Throughout this document, values are a machine-learned model's estimates of what the named functional would produce, not calculations or measurements. Some random noise has been added.

The binding energy (energy released when two neutral defects form a neutral pair) for substitutional H on the Ge site as a nearest neighbour of interstitial vanadium in SiGe, according to ML-estimated HSE06, is about 2.9 eV.
For Au(001) on Hf-ended orthorhombic perovskite-type SrHfO3(101) with 1.2e15 atoms/cm² of O between them (remark: not checked against measurements), ML-estimated r2SCAN gives the relaxed separation work (lower of the values for leaving the impurity on the film or on the substrate) as 1.11 J/m2.
Q: What is the ML-estimated r2SCAN solute segregation energy (energy with the dopant at its preferred interface site less that with it in the semiconductor) for a single Al interstitial at the LaGe/SiGe(110) interface (remark: an idealized interface)? A: -3.0 eV.
The entry for BaO(001) (rock salt structure) coated with Co(0001), with F at 1/3 monolayer coverage at the boundary (remark: this method failed a lab check: a work of adhesion's change between two substrates) records the ML-estimated r2SCAN+rVV10 relaxed separation work as about 1.3 J/m2.
The ML-estimated r2SCAN functional places the interfacial segregation energy for the Au_i defect at the interface between Gd3Si5 and Ge(110) (remark: an idealized interface) at -3.39 eV.
The ML-estimated HSE06 pairing energy (isolated neutral defects minus neutral pair, positive if bound) for Fe substituting for Mo adjacent to an adsorbed H atom in monolayer MoS2 is 2.1 eV.
The ML-estimated HSE06 functional places the binding energy (separated minus paired, all defects neutral) for a single Li atom replacing Si adjacent to an extra Al atom between lattice sites in SiGe, ordered as zinc blende (the real alloy is random) at 3.1 eV.
We consider a vacant Si site in the first coordination shell of one Br atom in place of a host Si atom in Si (Fd-3m), for which the ML-estimated HSE06 neutral complex binding energy is 2.89 eV.
Checked the ML-estimated r2SCAN interface segregation energy (lowest-energy interface site minus semiconductor bulk site) for an interstitial Ru atom sitting between the WGe2 (MoSi2 type) film and the Si(110) surface (remark: an idealized interface) and got -1.7 eV.
